Surrogate-model predictions

Calculations on the Cl_{i}–Zr_{Al} complex in wurtzite aluminium nitride [P63mc] with estimated DFT-HSE06 yield a complex binding energy for Zr_{Al}× + Cl_{i}′ -> (Zr_{Al}-Cl_{i})′ (energy cost of separating the pair) of 1.06 eV.
With ML-predicted DFT-HSE06, we obtain for the Nb_{Mo}–Be_{Mo} complex in 2H-moly disulfide [P63/mmc] a complex binding energy for Fermi level at the conduction band minimum (energy cost of separating the pair) of -1.24 eV.
With ML-DFT-HSE06, we obtain for the Li_{Hf}–In_{Zr} complex in ordered Hf0.5Zr0.5O2 [Pc] (long-range-ordered alloy) a complex binding energy for neutral defects (energy cost of separating the pair) of 1.03 eV.
With ML-estimated DFT-r2SCAN, we obtain for migration of the P_{O}–V_{O} pair in polar orthorhombic hafnium(IV) oxide (neutral) a migration barrier of 2.35 eV.